Predictions of a model fitted to DFT (not simulated directly):

NbGa3/gallium antimonide (110) interface by ML-r2SCAN with HSE06 band edges (remark: this method failed a lab check) -> n-type Schottky barrier 0.39 eV
ScAg4/silicon(111) interface by ML-r2SCAN with HSE06 band edges (remark: this method failed a lab check) -> n-type Schottky barrier 0.28 eV
titanium diantimonide/β-Ga2O3(001) interface by ML-r2SCAN with HSE06 band edges (remark: this method failed a lab check) -> n-type Schottky barrier -0.02 eV
Pd3Pb/zinc oxide (0001) interface by ML-r2SCAN with HSE06 band edges (remark: this method failed a lab check) -> n-type Schottky barrier 0.01 eV
ScRe2/aluminum nitride (10-10) interface by ML-r2SCAN with HSE06 band edges (remark: this method failed a lab check) -> n-type Schottky barrier 2.65 eV
Pd2Ge/O-terminated diamond(111) interface by ML-r2SCAN with HSE06 band edges (remark: this method failed a lab check) -> n-type Schottky barrier 4.04 eV
Y3Au2/SiGe(100) interface by ML-r2SCAN with HSE06 band edges (remark: this method failed a lab check) -> n-type Schottky barrier 0.30 eV
Nb2Se/zinc oxide (10-10) interface by ML-r2SCAN with HSE06 band edges (remark: this method failed a lab check) -> n-type Schottky barrier -0.10 eV
TaPt3 on GaN(0001) by ML-r2SCAN with HSE06 band edges (remark: this method failed a lab check) -> n-type Schottky barrier 0.86 eV
TaNi2/germanium(111) interface by ML-r2SCAN with HSE06 band edges (remark: this method failed a lab check) -> n-type Schottky barrier 0.58 eV
terbium/β-Ga2O3(001) interface by ML-r2SCAN with HSE06 band edges (remark: this method failed a lab check; 4f levels left out) -> n-type Schottky barrier -0.06 eV
titanium/4H-SiC(000-1) interface by ML-r2SCAN with HSE06 band edges (remark: this method failed a lab check) -> n-type Schottky barrier 0.65 eV
Ca5Au3 on ZnO(000-1) by ML-r2SCAN with HSE06 band edges (remark: this method failed a lab check) -> n-type Schottky barrier -0.05 eV
lutetium monosilicide/zinc sulfide (110) interface by ML-r2SCAN with HSE06 band edges (remark: this method failed a lab check) -> n-type Schottky barrier 1.00 eV
YAu/germanium(110) interface by ML-r2SCAN with HSE06 band edges (remark: this method failed a lab check) -> n-type Schottky barrier 0.48 eV
Ni3Sn4/boron arsenide (001) interface by ML-r2SCAN with HSE06 band edges (remark: this method failed a lab check) -> n-type Schottky barrier 1.40 eV
Ta3Au/InAlAs2(001) interface by ML-r2SCAN with HSE06 band edges (remark: this method failed a lab check) -> n-type Schottky barrier 0.58 eV
Nb3Pt on ZnO(000-1) by ML-r2SCAN with HSE06 band edges (remark: this method failed a lab check) -> n-type Schottky barrier 0.20 eV
Nb2AlC on β-Ga2O3(001) by ML-r2SCAN with HSE06 band edges (remark: this method failed a lab check) -> n-type Schottky barrier -0.02 eV
TiRu/6H-SiC(000-1) interface by ML-r2SCAN with HSE06 band edges (remark: this method failed a lab check) -> n-type Schottky barrier 1.49 eV
La2Sn5/c-BN(110) interface by ML-r2SCAN with HSE06 band edges (remark: this method failed a lab check) -> n-type Schottky barrier 2.16 eV
TaPt2/germanium(111) interface by ML-r2SCAN with HSE06 band edges (remark: this method failed a lab check) -> n-type Schottky barrier 0.66 eV
CoSn2 on AlGaAs2(001) by ML-r2SCAN with HSE06 band edges (remark: this method failed a lab check) -> n-type Schottky barrier 1.00 eV
YC2 on InAs(110) by ML-r2SCAN with HSE06 band edges (remark: this method failed a lab check) -> n-type Schottky barrier -0.57 eV